# Neural-network predictions for possibly hypothetical materials

Q: What does ML-HSE give for K2B2Se5 [Aea2]?
A: The predicted energy band gap is 2.8 eV.

Q: What does ML-HSE give for DyHSe [P-3m1] (remark: 4f levels left out)?
A: The predicted energy band gap is 2.5 eV.

Task: estimate the ML-HSE result for CdCu4F10 [R-3m].
Answer: predicted energy band gap 4.6 eV

Q: What does ML-HSEsol give for HgMnO2 [R-3m]?
A: The predicted energy band gap is 0.7 eV.

Q: What does ML-HSE give for gadolinium nickelate (GdNiO3) [R-3c]?
A: The predicted energy band gap is 0.0 eV.

Q: What does ML-HSE give for C3H9Br2N [P21/c]?
A: The predicted energy band gap is 5.4 eV.

Q: What does an ML model of an optimally tuned hybrid with spin-orbit coupling give for BeCl5Tl3 [I4/mcm]?
A: The predicted energy band gap is 5.0 eV.

Task: estimate the ML-G0W0 with spin-orbit coupling result for CuInSe4Zn2 [Cmcm].
Answer: predicted energy band gap 1.0 eV

Q: What does ML-HSE give for As2S3Si3 [P42/mnm]?
A: The predicted energy band gap is 2.3 eV.

Q: What does ML-HSE06 with spin-orbit coupling give for BiSrTe4Tl3 [Cm]?
A: The predicted energy band gap is 0.5 eV.

Q: What does ML-HSE give for La2OCl3 [C2/m]?
A: The predicted energy band gap is 1.6 eV.

Task: estimate the ML-HSE result for C4H14Br4N2Pb [P-1].
Answer: predicted energy band gap 3.3 eV

Task: estimate the ML-HSE result for Fr3TaTe3S [R3m].
Answer: predicted energy band gap 2.4 eV

Q: What does ML-HSE give for B16H32In2N4 [C2/c]?
A: The predicted energy band gap is 4.4 eV.

Task: estimate the ML-HSE result for benzenesulfonamide (C6H7NO2S) [Pc].
Answer: predicted energy band gap 4.9 eV

Q: What does ML-HSE give for Ca5S4Se [C2/m]?
A: The predicted energy band gap is 3.2 eV.

Task: estimate the ML-G0W0 with spin-orbit coupling result for CsO32Y17Zn6 [P-42m].
Answer: predicted energy band gap 4.7 eV

Task: estimate the ML-HSE result for Ag8AuTe6 [R-3].
Answer: predicted energy band gap 0.0 eV

Q: What does ML-HSE give for Na2HPO3·5H2O [Pmn21]?
A: The predicted energy band gap is 7.0 eV.

Q: What does ML-HSE give for Hf3N2Si [P63/mmc]?
A: The predicted energy band gap is 0.0 eV.

Task: estimate the ML-HSE result for C36H38N4O2 [C2].
Answer: predicted energy band gap 3.4 eV

Task: estimate the ML-HSE result for Sr2La8ZrSi5O26 [P1].
Answer: predicted energy band gap 6.2 eV

Task: estimate the ML-HSE result for Ag5F8Na3 [R-3m].
Answer: predicted energy band gap 2.1 eV

Q: What does ML-HSE give for F8GeHf [P21/c]?
A: The predicted energy band gap is 8.3 eV.